Ba2O9Sr4 (P-3c1) by ML-r²SCAN → Debye characteristic temperature from the first moment of the phonon spectrum 460 K
Li4P2Sr (R-3m) by ML-r²SCAN → Debye characteristic temperature from the first moment of the phonon spectrum 516 K